Estimates only: a machine-learned model predicted what each named method would give, and no value below is a calculation or measurement. Some random noise has been added.

For an extra Nb atom between lattice sites next to the Mn_i defect in bulk hexagonal BN (remark: all defects neutral), estimated HSE06 gives the pairwise binding energy as 1.2 eV.
Estimated HSE06 puts the pair binding energy for one La atom in place of a host Sc atom next to a single vanadium interstitial in bixbyite Sc2O3 (remark: all defects neutral) at 0.3 eV.
[estimated HSE06] The neutral-state binding energy for a defect pair in InGaZnO4 (P2/m) with a single Ba atom replacing Zn next to substitutional Te on the O site is about -0.5 eV.
In estimated HSE06, the binding energy (separated minus paired, all defects neutral) associated with Ga substituting for Si as a nearest neighbour of an extra vanadium atom between lattice sites in 4H-SiC is 3.3 eV.
At the estimated HSE06 level, the neutral-pair binding energy for the 1NN complex of Ru at a site normally held by Zr with the F interstitial in ZrSiO4 (I41/amd) is 1.61 eV.
